| Crystal | Functional | Work function of Mg minus that of ZrB12 [eV] |
|---|---|---|
| hexagonal Mg (0001) deposited on cubic ZrB12 (110) | ML-r2SCAN+rVV10 | -1.16 |